RuRh2 (space group Pnnm), (110) surface / ML-RPBE / H adsorption energy (RPBE): -0.42 eV
Ta3BeB5 (space group P-62m), (11-21) surface / ML-BEEF-vdW, on RPBE's structures / E_ads(H) from BEEF-vdW: -0.35 eV
tetragonal Pt2AgCa9O3(001) surface (space group P4mm) / ML-DFT (r2SCAN) / r2SCAN Ead(CO): -1.38 eV
tetragonal AlMn3As3(310) surface (space group I-4m2) / ML-RPBE / H adsorption energy (RPBE): -0.07 eV
tetragonal Cu2Ti(110) surface (space group I4/mmm) / ML-RPBE / S adsorption energy (RPBE): -2.39 eV
tetragonal Co2CaP2(100) surface (space group I4/mmm) / ML-RPBE / Cl adsorption energy (RPBE): -1.79 eV
tetragonal Co3Ta(110) surface (space group P4/mmm) / an ML model of the study of adsorption in HSE06+D4 (starting from r2SCAN's structures) / HSE06+D4 adsorption energy of chlorine: -2.30 eV
Pd3Sn2Ga (space group P21/c), (001) surface / an ML model of the study of adsorption in HSE06+D4 (starting from r2SCAN's structures) / HSE06+D4 adsorption energy of hydrogen: -0.10 eV
tetragonal PbZnBaSb(001) surface (space group I4/mmm) / ML-RPBE / C adsorption energy (RPBE): 4.30 eV
tetragonal Ir5ZrP(111) surface (space group P4/mmm) / ML-DFT (r2SCAN) / r2SCAN Ead(NH3): -1.29 eV
orthorhombic NiLa2As(011) surface (space group Cmcm) / ML-RPBE / O adsorption energy (RPBE): -2.31 eV
trigonal Ni2Co9Si26(0001) surface (space group P-3m1) / an ML model of the study of adsorption in HSE06 (starting from r2SCAN's structures) / ΔE_H* (HSE06): -0.42 eV
tetragonal Zn4Rh5Nb(210) surface (space group P4/mmm) / an ML model of the study of adsorption in HSE06+D4 (starting from r2SCAN+rVV10's structures) / HSE06+D4 adsorption energy of oxygen: -1.20 eV
Ag2CdTiO4 (space group I-4), (121) surface / an ML model of the study of adsorption in HSE06 (starting from r2SCAN+rVV10's structures) / ΔE_S* (HSE06): 0.26 eV
orthorhombic Zr4GeSi3(100) surface (space group Imm2) / an ML model of the study of adsorption in HSE06+D4 (starting from r2SCAN's structures) / HSE06+D4 adsorption energy of hydrogen: -0.51 eV
tetragonal Sn3AgSr(100) surface (space group I4mm) / ML-DFT (r2SCAN) / H adsorption energy (r2SCAN): 0.09 eV
monoclinic C16H14CdN2O6(100) surface (space group C2/c) / an ML model of the study of adsorption in HSE06 (starting from r2SCAN's structures) / energy of adsorption of OH from the Heyd–Scuseria–Ernzerhof (HSE06) functional: 1.72 eV
CaGe8 (space group P63mc), (10-10) surface / ML-RPBE / H adsorption energy (RPBE): -0.21 eV
CdScSbSe (space group R3m), (11-20) surface / ML-RPBE / H adsorption energy (RPBE): 0.44 eV
tetragonal SrSiP2(110) surface (space group I-42d) / an ML model of the study of adsorption in HSE06 (starting from r2SCAN's structures) / energy of adsorption of CO from the Heyd–Scuseria–Ernzerhof (HSE06) functional: -0.49 eV
filled skutterudite Ir4BaAs12(110) surface / ML-RPBE / C adsorption energy (RPBE): 3.29 eV
orthorhombic Co15Si2Ge2B5(111) surface (space group Immm) / ML-RPBE / O adsorption energy (RPBE): -0.28 eV
orthorhombic Pt4Pd15Ni11Zr6(010) surface (space group Cmc21) / ML-RPBE / H adsorption energy (RPBE): -0.32 eV
Co2Ni13Pt6Rh3 (space group P-4), (210) surface / ML-RPBE / O adsorption energy (RPBE): 0.22 eV